Q: What does ML-r2SCAN+rVV10 with HSE06 band edges give for a film of cubic CdSe(110) on rhombohedral CaCN2(01-12)?
A: The valence band discontinuity ΔEv (positive if higher in CdSe) is 0.34 eV.

Task: estimate the ML-r2SCAN+rVV10 result for KTlCu2Cl6 in R-3.
Answer: electron effective mass m* 0.64 m₀

Q: What does ML-r2SCAN+U+rVV10 give for MnRb3Cl5 in I4/mcm, tetragonal?
A: The electron effective mass m* is 13.2 m₀.

Task: estimate the ML-RPBE result for a (001)-oriented surface of Zr2SiPPo2 in P-4m2, tetragonal.
Answer: H adsorption energy (RPBE) 0.74 eV

Task: estimate the ML-r2SCAN meta-GGA result for Ti7Al6 in R-3m, rhombohedral.
Answer: predicted band-gap energy 0.00 eV

Task: estimate the ML-r2SCAN+rVV10 result for C10H9BrO5 in P-1, triclinic.
Answer: hole mass 7.0 m₀

Q: What does ML-HSE06 hybrid DFT give for OsNiO4 in Pn-3m, cubic?
A: The ion-clamped dielectric constant is 7.90.

Task: estimate the ML-r2SCAN meta-GGA result for Ba2SrC6O6N6 in R-3.
Answer: static dielectric constant ε0 8.2

Task: estimate the ML-r2SCAN meta-GGA result for a Sr3Ba/a-HfO2 gate stack, with 2 O/nm² at the interface (remark: a learned potential made the glass).
Answer: W_sep (unrelaxed) 2.70 J m-2

Q: What does ML-r2SCAN meta-GGA give for amorphous Si87Al13 oxynitride with 66% N (remark: a learned potential made the glass)?
A: The total dielectric constant (electronic + ionic) is 7.50.

Q: What does ML-r2SCAN+rVV10 with HSE06 band edges give for Rh(111) on BaWO4(001) (scheelite structure)?
A: The electron injection barrier is 2.36 eV.

Task: estimate the ML-HSE06 hybrid DFT result for TaTi10Tl4Cs8SiAsO35 in P1, triclinic.
Answer: predicted band-gap energy 3.90 eV

Task: estimate the ML-HSE06+SOC result for the interface of In0.625Al0.375As0.3125Sb0.6875 with GaSb, strained to InAs (001) (remark: this method failed a lab check).
Answer: conduction band discontinuity ΔEc (positive if higher in GaSb) 0.09 eV

Task: estimate the ML-r2SCAN meta-GGA result for AlLiSi in Cmmm, orthorhombic.
Answer: predicted band-gap energy 0.00 eV

Task: estimate the ML-r2SCAN+rVV10 result for litharge-structured SnO(001) covered by Pd(001) (remark: this method failed a lab check).
Answer: work of separation W_sep 2.36 J m-2

Q: What does ML-r2SCAN meta-GGA give for a (11-26)-oriented surface of Sr3B2S6 in R-3c, rhombohedral?
A: The surface energy per unit area is 0.45 J m-2.